These calculated values have been blurred a little, so none is exact

{"formula": "monoclinic HfO2", "case": "C_O substitution paired with a H atom at an interstitial site", "xc": "approximate HSE06", "pair binding energy at total charge +3 [eV]": 0.79}